Surrogate-model predictions

We ran ML-r2SCAN+rVV10 on a film of Be(0001) on thortveitite-type Sc2Si2O7(110) (remark: this method failed a lab check: a work of adhesion's change between two substrates) and found that its ideal work of separation is 0.78 J/m².